Estimates for ideal, clean interfaces

Ti2AlN(0001) (P6_3/mmc) on LuMg(111) (Pm-3m) / surrogate r2SCAN+rVV10 / interfacial work of separation 2.79 J/m2
Ru2Si(100) (Pnma) on CaAg(001) (Cmcm) / surrogate r2SCAN+rVV10 / interfacial work of separation 2.77 J/m2
CoSi2(111) (Fm-3m) on Bi2O2Se(101) (I4/mmm) / surrogate r2SCAN+rVV10 (remark: this method failed a lab check: work of separation) / interfacial work of separation 1.32 J/m2
P63/mmc Ti(10-11) on I41md NbAs(103) / surrogate r2SCAN+rVV10 / interfacial work of separation 3.99 J/m2
P6/mmm BaAg5(11-21) on P63/m Nb3Se4(10-10) / surrogate r2SCAN+rVV10 / interfacial work of separation 1.23 J/m2
Ti2AlC(0001) (P6_3/mmc) on CaSe(100) (Fm-3m) / surrogate r2SCAN+rVV10 (remark: this method failed a lab check: work of separation) / interfacial work of separation 1.4 J/m2
Pm-3m BaZrO3(110) on F-43m BeS(110) / surrogate r2SCAN+rVV10 / interfacial work of separation 1.46 J/m2
SiC(110) (F-43m) on BaZnO2(10-10) (P3_121) / surrogate r2SCAN+rVV10 / interfacial work of separation 2.72 J/m2
V3B4(001) (Immm) on InP(110) (F-43m) / surrogate r2SCAN+rVV10 (remark: this method failed a lab check: work of separation) / interfacial work of separation 2.74 J/m2
TaP(001) (I4_1md) on Bi2SiO5(100) (Cmc2_1) / surrogate r2SCAN+rVV10 (remark: this method failed a lab check: work of separation) / interfacial work of separation 3.65 J/m2
NaNO3(10-11) (R-3c) on KF(100) (Fm-3m) / surrogate r2SCAN+rVV10 / interfacial work of separation 0.33 J/m2
CuSe2(001) (Pnnm) on AlB2(0001) (P6/mmm) / surrogate r2SCAN+rVV10 / interfacial work of separation 2 J/m2
Pd(100) (Fm-3m) on BeTe(100) (F-43m) / surrogate r2SCAN+rVV10 (remark: this method failed a lab check: work of separation) / interfacial work of separation 2.8 J/m2
Ta4N5(001) (I4/m) on TmAu(110) (Pm-3m) / surrogate r2SCAN+rVV10 / interfacial work of separation 2.62 J/m2
Nb5Se4(100) (I4/m) on Ca3PN(100) (Pm-3m) / surrogate r2SCAN+rVV10 (remark: this method failed a lab check: work of separation) / interfacial work of separation 0.91 J/m2
TiS2(0001) (P-3m1) on PbCl2(001) (Pnma) / surrogate r2SCAN+rVV10 / interfacial work of separation 0.29 J/m2
Nb3Sn(100) (Pm-3n) on Fe(100) (Im-3m) / surrogate r2SCAN+rVV10 / interfacial work of separation 3.72 J/m2
Pd(110) (Fm-3m) on CaZn2As2(10-11) (P-3m1) / surrogate r2SCAN+rVV10 (remark: this method failed a lab check: work of separation) / interfacial work of separation 2.43 J/m2
Fm-3m PaAs(100) on P63mc CdBr2(0001) [4H polytype] / surrogate r2SCAN+rVV10 (remark: this method failed a lab check: work of separation) / interfacial work of separation 0.45 J/m2
Immm Na2PtO2(010) on Fm-3m CaS(100) / surrogate r2SCAN+rVV10 / interfacial work of separation 0.74 J/m2
BaMoO3(100) (Pm-3m) on CdSnP2(100) (I-42d) / surrogate r2SCAN+rVV10 (remark: this method failed a lab check: work of separation) / interfacial work of separation 1.23 J/m2
LaNi2(100) (Fd-3m) on ZrSi2(021) (Cmcm) / surrogate r2SCAN+rVV10 / interfacial work of separation 3.09 J/m2
P-6m2 WC(11-20) on Fd-3m SrPd2(100) / surrogate r2SCAN+rVV10 / interfacial work of separation 2.86 J/m2
Fe(110) deposited on Si-terminated A15-structured Mo3Si(110) / surrogate r2SCAN+rVV10 (remark: this method has passed no lab check, and failed one on pairs that react) / interfacial work of separation 4.16 J/m2